Machine-learning estimates for real and hypothetical materials (not calculations)

* Pd₂SiSe₄ in I422: ML-DFT (r2SCAN) estimated band gap 0.72 eV
* cubic aluminum phosphide (100)/tetragonal hafnium oxide (100), lattice match 2: ML-r²SCAN+rVV10 (remark: this method failed a lab check) work of separation (WoS) 1.79 J/m^2
* Ga₂AsP (110)–Ta₃Au interface: ML-DFT (r2SCAN) interface energy 0.80 J/m^2
* intermetallic Fe₁₃Ag₂ in P-1: ML-DFT (r2SCAN) formation enthalpy 0.11 eV per atom
* Na₂PtSe₂ (sodium platinum selenide) in Cmc2₁: ML-r²SCAN+rVV10 formation enthalpy -0.94 eV per atom
* Sr2CdSb2 in Cmc21, (100) surface: ML-r²SCAN+rVV10 E_vac − E_VBM 3.98 eV
* Zn2NiTeSe6 in C2/c: ML-r²SCAN+U and HSE06 optical permittivity ε_opt 12.3
* KSn₆H₂BrN₂O₄ in P1: ML-r²SCAN+rVV10 hole effective mass m_p* 1.15 m_0
* Cu, dilute Sn impurity: ML-DFT (r2SCAN) solution energy relative to the elemental solute 0.53 eV
* (101) BeGaAlSnN₄ surface in P-42₁c: ML-DFT (r2SCAN) E_vac − E_VBM 5.43 eV
* Sc4RhCu3 in R-3m, (01-12) surface: ML-DFT (r2SCAN) γ_surf 1.54 J/m^2
* Fe₇InSb₂ (iron indium antimonide) in I4/mmm, (001) slab: ML-RPBE RPBE adsorption energy of O 0.59 eV